# Surrogate-model predictions for known or invented materials

cubic titanium nitride (100) on top of orthorhombic AlInN2 (010) [wurtzite (10-10)] by ML-r²SCAN+rVV10 with HSE06 band edges (remark: this method failed a lab check) -> electron barrier 0.5 eV
P63/mmc Ti(10-11) on P-1 CaGe2O5(10-1) by ML-r²SCAN+rVV10 with HSE06 band edges (remark: this method failed a lab check) -> electron barrier 0.8 eV
Pm-3m TmMg(110) on F-43m CdS(110) by ML-r²SCAN+rVV10 with HSE06 band edges (remark: this method failed a lab check; 4f levels left out) -> electron barrier -0.2 eV
ζ-Fe2N-type ditungsten carbide (010) on top of rhombohedral indium monoselenide (0001) by ML-r²SCAN+rVV10 with HSE06 band edges (remark: this method failed a lab check) -> electron barrier 0.4 eV